Surrogate-model predictions

According to ML-HSE06 hybrid DFT, P on Si's site next to interstitial Li in alpha-quartz SiO2 [P3221] has a binding energy (positive if they attract) (P_Si(+1) + Li_i(+1) → P_Si–Li_i(+2)) of -1.33 eV.
At the surrogate r2SCAN meta-GGA level, Sc hopping between interstitial positions in wurtzite ZnO (triply positive) shows a migration barrier of 1.15 eV.
At the estimated HSE06 hybrid DFT level, a Si-for-Be substitution next to an O self-interstitial in wurtzite BeO shows a binding energy (positive if they attract) (Fermi level at mid-gap) of 2.55 eV.
At the ML-predicted HSE06 hybrid DFT level, a Ga-for-Al substitution next to a Sr-for-Al substitution in wurtzite AlN [#186] (remark: shallow levels aren't counted) shows a transition level below conduction band (+1/0) of 4.87 eV.
At the surrogate HSE06 hybrid DFT level, a C interstitial next to a N interstitial in A-type La2O3 shows a binding energy (positive if they attract) (C_i(+4) + N_i(-1) → C_i–N_i(+3)) of 1.98 eV.
At the ML-predicted HSE06 hybrid DFT level, Zn on Ge's site next to interstitial Co in diamond-cubic Ge [Fd-3m] shows a binding energy (positive if they attract) (between neutral defects) of 1.52 eV.
At the surrogate HSE06 hybrid DFT level, a C-for-Al substitution next to a Na-for-Al substitution in α-Al2O3 [#167] shows a binding energy (positive if they attract) (C_Al(+2) + Na_Al(+1) → C_Al–Na_Al(+3)) of 0.98 eV.
According to estimated HSE06 hybrid DFT, an In-for-La substitution next to a Sr-for-La substitution in rhombohedral perovskite LaAlO3 has a binding energy (positive if they attract) (between neutral defects) of 0.21 eV.
According to surrogate HSE06 hybrid DFT, Ge hopping between interstitial positions in rock-salt MgO (doubly negative) has a migration barrier of 1.19 eV.
According to ML-r2SCAN meta-GGA, W migration by the interstitial mechanism in ZrO2 [P42/nmc] (tetragonal, charge +6) has a migration barrier of 2.65 eV.
At the ML-HSE06 hybrid DFT level, Zr on Si's site next to a vacancy of O in ZrSiO4 [I41/amd] (remark: shallow levels aren't counted) shows a transition level below conduction band (+2/0) of 2.83 eV.
At the estimated r2SCAN meta-GGA level, In hopping between interstitial positions in 4H-SiC (triply positive) shows a migration barrier of 2.08 eV.
At the ML-predicted r2SCAN meta-GGA level, O-vacancy-assisted migration of O-site Cl in garnet Y3Al5O12 (triply positive) shows a migration barrier of 1.92 eV.
At the surrogate HSE06 hybrid DFT level, a C-for-N substitution next to a C interstitial in α-GaN (remark: shallow levels aren't counted) shows a transition level below conduction band (+1/0) of 0.76 eV.
At the ML-predicted HSE06 hybrid DFT level, Na on Si's site next to Nb on Hf's site in HfSiO4 [I41/amd] shows a binding energy (positive if they attract) (Fermi level at mid-gap) of 1.77 eV.
At the surrogate HSE06 hybrid DFT level, a B-for-In substitution next to Zn on the Ga site in InGaZnO4 [#10] (ordered alloy structure) shows a binding energy (positive if they attract) (between neutral defects) of 0.42 eV.
At the surrogate HSE06 hybrid DFT level, As on the Ga site next to a Co interstitial in cubic GaAs (remark: shallow levels aren't counted) shows a transition level below conduction band (+2/+1) of 1.19 eV.
At the ML-HSE06 hybrid DFT level, a S-for-O substitution next to a Ti-for-Si substitution in sinoite (Si2N2O) (remark: shallow levels aren't counted) shows a transition level above valence band (-1/-2) of 5.73 eV.
According to estimated r2SCAN meta-GGA, N hopping between interstitial positions in zinc-blende AlAs (doubly negative) has a migration barrier of 1.48 eV.
At the ML-predicted HSE06 hybrid DFT level, a Ba-for-Cd substitution next to a Ga-for-Cd substitution in cubic CdTe shows a binding energy (positive if they attract) (Fermi level at the conduction band's bottom) of 0.17 eV.
At the ML-estimated HSE06 hybrid DFT level, a N-for-O substitution next to a Te-for-O substitution in monoclinic Ga2O3 shows a binding energy (positive if they attract) (N_O(-1) + Te_O(0) → N_O–Te_O(-1)) of 0.18 eV.
According to ML-predicted HSE06 hybrid DFT, a C-for-Ge substitution next to a Ti-for-Ge substitution in rutile GeO2 has a binding energy (positive if they attract) (Fermi level at the valence band's top) of 0.35 eV.
At the ML-estimated HSE06 hybrid DFT level, a Si-for-Mo substitution next to a Ti-for-Mo substitution in 2H-MoS2 [#194] shows a binding energy (positive if they attract) (Si_Mo(0) + Ti_Mo(0) → Si_Mo–Ti_Mo(0)) of 0.22 eV.
According to ML-estimated HSE06 hybrid DFT, a Cd-for-Hf substitution next to a Fe-for-Hf substitution in monoclinic HfO2 [#14] (remark: shallow levels aren't counted) has a transition level above valence band (-1/-2) of 1.35 eV.
According to estimated HSE06 hybrid DFT, a Mn interstitial next to a Ni interstitial in zinc-blende BN (remark: shallow levels aren't counted) has a transition level above valence band (+2/+1) of 2.18 eV.
At the ML-predicted HSE06 hybrid DFT level, Mg on Hf's site next to interstitial Na in HfZrO4 [Pc] (an ordered alloy) shows a binding energy (positive if they attract) (Mg_Hf(-2) + Na_i(+1) → Mg_Hf–Na_i(-1)) of 0.97 eV.
According to surrogate r2SCAN meta-GGA, Ta-vacancy-assisted migration of Ta-site Ca in WC-type TaN has a migration barrier of 3.77 eV.
At the ML-estimated r2SCAN meta-GGA level, Ge hopping between interstitial positions in bulk 2H-WSe2 (doubly negative) shows a migration barrier of 1.22 eV.
At the estimated HSE06 hybrid DFT level, an As-for-In substitution next to an As-for-In substitution in cubic InP [#216] (remark: shallow levels aren't counted) shows a transition level above valence band (+1/0) of 0.91 eV.
According to ML-predicted HSE06 hybrid DFT, a Ca-for-Y substitution next to a K interstitial in cubic Y2O3 (remark: shallow levels aren't counted) has a transition level above valence band (+1/0) of 0.38 eV.
According to ML-predicted HSE06 hybrid DFT, an Al-for-Ca substitution next to a Cl-for-F substitution in alpha-CaF2 has a binding energy (positive if they attract) (Al_Ca(+1) + Cl_F(+2) + h⁺ → Al_Ca–Cl_F(+4)) of 0.19 eV.
At the ML-estimated HSE06 hybrid DFT level, a Fe-for-Zn substitution next to a S-for-Se substitution in zinc-blende ZnSe [#216] shows a binding energy (positive if they attract) (Fe_Zn(0) + S_Se(0) → Fe_Zn–S_Se(0)) of 0.17 eV.